Compound  Symmetry  Theory  Result
Pd4Pt3Si4  Immm, no. 71  ML-r²SCAN  RMS Fermi velocity 5.98 ×10⁵ m/s
Cu2SrCaO4  Amm2, no. 38  ML-r2SCAN and HSE06  maximum shear piezoelectric charge constant 10.0 pC/N